Machine-learning estimates for known or invented materials (not first-principles results):

Compound; Symmetry; Method; Remark; Result
β-AlGa₀.₇₅In₀.₂₅O₃/β-Al₁.₅In₀.₂₅Ga₀.₂₅O₃ heterojunction (substrate: β-AlIn₀.₂₅Ga₀.₇₅O₃(2̄01)); -; an ML model of a dielectric-dependent hybrid + SOC; this method failed a lab check; electron barrier from the first layer into the second 0.38 eV
SrScCo4; Immm; ML-r2SCAN; -; energy of formation 0.08 eV/atom
NaGaAl2As2Se2; P-4m2; ML-r2SCAN and r2SCAN+rVV10; -; static permittivity 9.7
La₂CuSe; Cmcm; ML-r2SCAN+rVV10; -; energy of formation -1.17 eV/atom
NaPu₈In; P4/nmm; ML-r2SCAN+rVV10; -; predicted band gap 0.00 eV
Pd (001) deposited on SrHfO₃ (001); -; ML-r2SCAN+rVV10 with HSE06 band edges; -; electron barrier 2.69 eV
C₁₂H₁₀CrN₂O₆; C2/c; ML-r2SCAN+rVV10; -; mean electron mass 8.8 m_e
Pd2ZrSb; P63/mmc; ML-r2SCAN; -; plasma frequency 3.47 eV